formula, space group, system, functional, remark, result
In₂Sn₃AsSe₅, "I4̄3m, cubic", -, ML-r2SCAN+rVV10, -, modulus of elasticity in shear 11.8 GPa
"CaZrO₃–SrHfO₃ heterointerface, pseudomorphic on LaScO₃(001)", -, -, an ML model of a dielectric-dependent hybrid with spin–orbit coupling, this method failed a lab check, electron barrier from CaZrO₃ into SrHfO₃ 0.25 eV
Sc₂PtAuGe₂, "P3m1, trigonal", -, ML-r2SCAN, -, Drude plasma frequency 3.38 eV
Lu5Si3 on O-terminated diamond(111), -, -, ML-r2SCAN with HSE06 band edges, this method failed a lab check, n-type SBH 3.68 eV
MgZn₄InAlO₈(101) slab, "Pm, monoclinic", from the bulk band edges, ML-HSE06, -, IP 6.99 eV
Y₈GaBiSe₂S₄, "P2/m, monoclinic", -, ML-r2SCAN, -, formation enthalpy -1.87 eV per atom
ErAlGaBiB₄O₁₂, "P2₁/c, monoclinic", -, ML-r2SCAN, -, static dielectric constant κ 14.4
"amorphous silicon-arsenic-sulfur (5 at.% Si, 23 at.% As and 72 at.% S)", -, -, an ML model of a learned potential, -, ρ_mass 2.47 g/cm3
Al₂In₂Ir₂S₃O₉, "P1̄, triclinic", -, ML-HSE06, -, estimated electronic band gap 1.84 eV
CaYb2Nb2F15, C2/m, -, ML-HSE06, -, estimated electronic band gap 0.29 eV
SrSiTeO6, P312, "(0001) surface, from the bulk band edges", ML-r2SCAN, -, IP 4.43 eV
SrTi4(SbO4)6, R-3, "(3-1-21) surface, from the bulk band edges", ML-r2SCAN, -, IP 7.87 eV